Surrogate-model predictions

Formula, Symmetry, System, Theory, Remark, Result
tungstenite (tungsten disulphide), P6_3/mmc, Ta(W)–Be(i) complex, ML-estimated HSE06, -, complex binding energy (positive = bound) for (Ta(W)-Be(i))[+] from Ta(W)[-] + Be(i)[2+] 1.11 eV
gallium(III) nitride (GaN), -, B(Ga)–B(Ga) complex, ML-estimated HSE06, shallow levels aren't counted, donor level (+/0) below E_c 2.6 eV
2H-molybdenum(IV) sulfide, -, Cl(S)–Mg(Mo) complex, ML-HSE06, -, complex binding energy (positive = bound) for (Cl(S)-Mg(Mo))[-] from Cl(S)[+] + Mg(Mo)[2-] 1.69 eV
BN, F-43m, F on N's site next to interstitial O, estimated HSE06, -, complex binding energy (positive = bound) for (F(N)-O(i))[+] from F(N)[+] + O(i)[0] 2.87 eV
alpha-quartz germanium oxide, -, Ca(Ge)–Sb(Ge) complex, ML-predicted HSE06, -, complex binding energy (positive = bound) for (Ca(Ge)-Sb(Ge))[0] from Ca(Ge)[-] + Sb(Ge)[+] 1.11 eV
HfSiO4, I41/amd, Ga on Hf's site next to W on Si's site, ML-estimated HSE06, -, complex binding energy (positive = bound) for (Ga(Hf)-W(Si))[0] from Ga(Hf)[-] + W(Si)[+] 0.74 eV
monoclinic ZrO2, P21/c, Ag on Zr's site next to C on O's site, estimated HSE06, shallow levels aren't counted, transition level (3-/5-) above E_v 3.95 eV
silicon (Si), -, C(Si)–Pd(Si) complex, ML-HSE06, -, complex binding energy (positive = bound) for (C(Si)-Pd(Si))[0] from C(Si)[0] + Pd(Si)[0] 0.62 eV
SiO2, P3221, "N migration by the interstitial mechanism, α-quartz, charge +3", ML-predicted r²SCAN, -, migration barrier 1.28 eV
4H-SiC, P63mc, "Ag on Si's site next to interstitial vanadium (V, which isn't a vacancy)", ML-HSE06, -, complex binding energy (positive = bound) for (Ag(Si)-vanadium(i))[+] from Ag(Si)[-] + vanadium(i)[2+] 2.8 eV
wurtzite beryllia, -, "diffusion of beryllium-site tungsten via beryllium vacancies, doubly negative", ML-estimated r²SCAN, -, migration barrier 2.61 eV
orthorhombic nickel monosilicide, -, diffusion of silicon-site lutetium via silicon vacancies, ML-estimated r²SCAN, -, migration barrier 1.91 eV
zinc-blende Si0.5Ge0.5, F-43m, "B(Si)–F(Si) complex, an ordered alloy", ML-predicted HSE06, -, complex binding energy (positive = bound) for neutral pair from neutral constituents 1.11 eV
aluminum nitride (AlN), -, W(Al)–Cr(i) complex, ML-HSE06, shallow levels aren't counted, double donor level (2+/+) above E_v 2.84 eV
indium(III) phosphide (InP), -, Hf(In)–S(P) complex, surrogate HSE06, -, complex binding energy (positive = bound) for (Hf(In)-S(P))[2+] from Hf(In)[+] + S(P)[+] -0.46 eV
zinc(II) oxide (ZnO), -, "diffusion of zinc-site niobium via zinc vacancies, singly positive", ML-predicted r²SCAN, -, migration barrier 1.79 eV
corundum (aluminium oxide), -, Y(Al)–Zr(Al) complex, surrogate HSE06, -, complex binding energy (positive = bound) for (Y(Al)-Zr(Al))[+] from Y(Al)[0] + Zr(Al)[+] 0.19 eV
cadmium telluride (CdTe), -, Na(Cd)–P(Te) complex, ML-HSE06, shallow levels aren't counted, transition level (0/2-) above E_v 0.61 eV
anatase (titania), -, Ca(Ti)–Vac(O) complex, ML-HSE06, -, complex binding energy (positive = bound) for (Ca(Ti)-Vac(O))[2+] from Ca(Ti)[0] + Vac(O)[2+] 0.2 eV
monoclinic hafnium dioxide, P2_1/c, Mn(Hf)–W(Hf) complex, ML-HSE06, -, complex binding energy (positive = bound) for (Mn(Hf)-W(Hf))[2-] from Mn(Hf)[2-] + W(Hf)[0] 0.12 eV
rhombohedral yttrium oxyfluoride, -, "Fe(i) diffusion, doubly positive", surrogate r²SCAN, -, migration barrier 2.24 eV
rhombohedral lanthanum aluminum oxide, R-3c, Hf(Al)–Zn(La) complex, ML-predicted HSE06, -, complex binding energy (positive = bound) for Fermi energy at the valence band edge 0.26 eV
orthorhombic yttrium trifluoride, -, "Ta(i) diffusion, net charge +5", ML-HSE06, -, migration barrier 2.54 eV
cubic Y2O3, Ia-3, C on O's site next to Li on Y's site, surrogate HSE06, shallow levels aren't counted, transition level (4+/2+) below E_c 3.31 eV
IGZO (InGaZnO4), P2/m, "Al(In)–Be(Ga) complex, an ordered alloy", ML-estimated HSE06, -, complex binding energy (positive = bound) for (Al(In)-Be(Ga))[+] from Al(In)[0] + Be(Ga)[+] 0.15 eV
WC-type tantalum mononitride, -, diffusion of tantalum-site hafnium via tantalum vacancies, surrogate r²SCAN, -, migration barrier 4.09 eV
ZnTe, F-43m, "C migration by the interstitial mechanism, zinc-blende, charge 0", surrogate r²SCAN, -, migration barrier 0.56 eV
gold (Au), -, diffusion of gold-site silver via gold vacancies, ML-r²SCAN, -, migration barrier 0.85 eV
bulk 2H-tungsten diselenide, -, "Ge(i) diffusion, doubly negative", ML-predicted HSE06, -, migration barrier 1.25 eV
germanium (Ge), -, Bi(Ge)–Li(i) complex, surrogate HSE06, shallow levels aren't counted, transition level (2+/0) above E_v 0.58 eV
rutile stannic oxide, P4_2/mnm, F(O)–Mg(Sn) complex, surrogate HSE06, shallow levels aren't counted, donor level (+/0) below E_c 2.21 eV
gallium(III) phosphide (GaP), -, "diffusion of gallium-site antimony via gallium vacancies, singly negative", estimated r²SCAN, -, migration barrier 2.38 eV